Estimates, from a fitted model

ML-estimated band gap [eV]
SrPbSnSe4 = 1.3
VP0.8N0.2O5 = 2.4
KHg4Bi5Te12 = 0.52
SnPOF7 = 6.4
Mg0.1Ga1.9O3 = 5.1
Ca2Pb0.53Ge0.47 [Pnma] = 0.59
PbF1.95H0.05 = 5.6
C0.98N0.02I3 = 2.2
SrTi0.96Zr0.04O3 = 3.2
Ca6HfS8 = 3.1
K3GaAs2 [C2/c] = 1.1
Pb0.74Cd0.26I2 = 2.6
Mn0.9Se0.1O = 3.1
SrGa6Hg6S16 = 2.5
Na2Ti2Si4S12.22Se0.78 = 1.6
TlAl0.92Ga0.08S2 = 2.7
CaAg2SiSe4 = 1.7
K2Al3CuSe6 = 2.6
In5Pt18O28 = 0.9
Ba2Nb2O7 = 3.8
IrN0.97Hg0.03Cl = 1.4
Cs2SnBr4.97Cl1.03 = 3.2
Ba3Mn2O7 = 1.7
Cs2PdTe8 = 0.79
BaGa2SnTe6 = 0.9
Te2In3O [P-3m1] = 0.56
Tb2Hf3TeO12 = 4.1
MgSnP2 = 1.9
Pr0.2Ca0.8MnO3 [Pnma] = 1.4
BaRuS2.99O0.01 [P4mm] = 0.35
AuI3 = 1.0
Sr(PO2)2 = 5.6